Properties predicted by machine learning (not simulated directly).

Formula & Method & Φ(film) − Φ(substrate) [eV] \\
\hline
Im$\bar{3}$m Na(110)/Cmcm ZrSi$_{2}$(010) stack & ML-r2SCAN+rVV10 & -2.47 \\